Formula & Symmetry & Method & net magnetization [μB/atom] \\
\hline
KIn & No. 221 & ML-GGA-PBEsol & 0.000 \\